Estimated by a model fitted to DFT

At the estimated HSE06 level, Ge on the Si sublattice immediately neighbouring Ba occupying one C site in 4H-SiC shows a pair binding energy at total charge 0 of 0.39 eV.